ML-r²SCAN+U predicts that Sc₄GaGeO [P6₃/mmc, No. 194] has a predicted band gap of 0.00 eV.

ML-DFT (r2SCAN) gives a W₂B/InGaP₂(001) Schottky contact an interface energy of 1.50 J/m².

ML-DFT (r2SCAN) gives a neutral phosphorus vacancy in MgSiP₂ (magnesium silicon phosphide) [I4̄2d, No. 122] (P-rich regime) a formation energy of 3.33 eV.

ML-r²SCAN+rVV10 predicts that the HfN(100)/monolayer GaS contact has a unrelaxed work of separation of 1.91 J/m².

ML-hybrid DFT (HSE06) predicts that V on Ga's site in Ga4SnO7 [Pmn21] (remark: further charges may be stable) has a transition level above valence band (0/-1) of 3.91 eV.

ML-r²SCAN+rVV10 with HSE06 band edges predicts that the Re(0001)/monolayer SnS contact (remark: this method failed a lab check) has an electron barrier of 0.91 eV.

ML-r²SCAN+rVV10 predicts that a-Al-Hf-Si-O-N (cation ratio Al:Hf:Si = 59:28:13, N/(N+O) = 0.3) (remark: a learned potential made the glass) has a density of 5.34 g/cm³.

ML-r²SCAN with HSE06 band edges gives a ZrZn₂/AlGaSb₂(001) Schottky contact (remark: this method failed a lab check) an electron barrier of 0.45 eV.

ML-r²SCAN+rVV10 with HSE06 band edges predicts that tetragonal Ba₃In₂O₆(001) on a trigonal TiS₂(0001) substrate has a valence offset (film less substrate) of -0.36 eV.

ML-r²SCAN with HSE06's shift predicts that amorphous Si49P48K3 oxide (remark: a learned potential made the glass; this method failed a lab check) has a predicted Tauc gap of 7.61 eV.

ML-DFT (r2SCAN) predicts that Rb₂KRhF₆ [Fm3̄m, No. 225] has a predicted band gap of 2.75 eV.

ML-r²SCAN+rVV10 with HSE06 band edges predicts that cubic Rb₂TeCl₆(100) on a cubic In₂O₃(110) substrate has a valence offset (film less substrate) of 0.11 eV.

ML-r²SCAN on a learned potential's paths gives interstitial gallium (Gaᵢ) diffusion in GaSn [P6₃/mmc, No. 194] (path: the easiest) a migration barrier of 0.21 eV.

ML-r²SCAN+rVV10 with HSE06 band edges gives a delafossite PtCoO₂(0001)/α-BiTaO₄(010) Schottky contact (remark: this method failed a lab check) an electron barrier of 1.71 eV.

ML-RPBE gives the (001) surface of NdYGa3 [I4mm] an adsorption energy of H by RPBE of -0.14 eV.

ML-r²SCAN with HSE06 band edges gives a Co₂B/GaN(0001̄) Schottky contact (remark: this method failed a lab check) an electron barrier of 0.62 eV.

ML-DFT (r2SCAN) predicts that a-SiWZnOx (Si:W:Zn = 56:22:22) (remark: a learned potential made the glass) has a static dielectric constant of 6.09.

ML-r²SCAN with HSE06's shift gives a-Sb–Te–Se (34 at.% Sb, 42 at.% Te and 24 at.% Se) (remark: a learned potential made the glass; this method failed a lab check) a predicted Tauc gap of 0.79 eV.

ML-r²SCAN+rVV10 predicts that a-Co–B–N (66 at.% Co, 5 at.% B and 29 at.% N, 2.589 g/cm3) (remark: a learned potential made the glass) has a formation energy of 0.25 eV/atom.

ML-DFT (r2SCAN) predicts that TiRuO4 [P2/c] has an electron effective mass of 2.12 m_e.

an ML model of the study of adsorption in HSE06 (starting from r²SCAN's structures) gives the (112) surface of Ti2NbC3 [Immm] an adsorption energy of H by HSE06 of -0.27 eV.

ML-DFT (r2SCAN) gives LaVO₄ (lanthanum vanadate) [Amm2, No. 38] a static dielectric constant of 13.8.

ML-r²SCAN and PBEsol+U predicts that Sc₃InSe₆ [R3, No. 146] has a static dielectric constant of 24.8.

ML-HSE06 + SOC predicts that AlₓGa₁₋ₓAs (x = 0.0625)/AlP, (001) orientation, at the in-plane lattice constant of InP (remark: this method failed a lab check) has an electron barrier from the first layer into the second of -0.03 eV.